A fitted model's guesses for real and hypothetical materials:

[ML-r2SCAN+rVV10] GeSnTe2 (R-3m), at 300 K: isotopically pure lattice thermal conductivity = 1.8 W/m-K
[ML-DFT-r2SCAN] a-TiO2-Ta2O5 (molar ratio 74.2:25.8) (remark: a learned potential made the glass): static k value = 25
[ML-RPBE] Fe3Ni (P63/mmc), (0001) surface plane: nitrogen adsorption energy calculated with the RPBE functional = -0.6 eV
[ML-r2SCAN+rVV10] S3Si2Te (P21/c): ΔH_f = -0.5 eV atom⁻¹
[ML-DFT-r2SCAN] BiGeSe4 (P21/c): m_e* = 0.6 m_0
[ML-r2SCAN+rVV10 with HSE06 band edges] 1L-WSSe (S side down) on an Ir(111) electrode (remark: this method failed a lab check): electron Schottky barrier = 0.8 eV
[ML-DFT-r2SCAN] CaFe4P12 (Im-3): intraband plasma frequency = 1.5 eV
[ML-r2SCAN+rVV10] Tl(0001) bonded to FeSi-structured CoSi(001) (remark: this method failed a lab check): interfacial work of separation = 1.5 J m-2
[ML-r2SCAN+rVV10] Ga3InTe4 (P2/m), (010) surface plane: surface formation energy = 0.3 J m-2
[ML-DFT-HSE06] Cs3F3O3Te (R3): optical dielectric constant = 2.4
[ML-DFT-r2SCAN] Ba2CdGa2O6 (R-3m): optical dielectric constant = 3.8
[ML-r2SCAN and r2SCAN+rVV10] PoTeZn2 (P-4m2): optical dielectric constant = 10
[ML-r2SCAN+rVV10 with HSE06 band edges] trigonal CaZn2P2(0001) on top of α-CaF2(110): VBM of CaZn2P2 relative to CaF2 = 5.7 eV
[ML-DFT-r2SCAN] C3Ga3Mo4V2 (C2/c): intraband plasma frequency = 3.5 eV
[ML-DFT-r2SCAN] Mg3Cr on an amorphous Al2O3 substrate (remark: a learned potential made the glass): work of separation W_sep without relaxation = 1.6 J m-2
[ML-DFT-r2SCAN] In2PdPt3Y2 (P3m1): intraband plasma frequency = 4.7 eV